ML estimates for real and hypothetical materials (not simulated directly):

1. amorphous Ge12As16Sb19Se53 (at.%): ML-r2SCAN+rVV10 (remark: a learned potential made the glass) elastic modulus (E) 18.6 GPa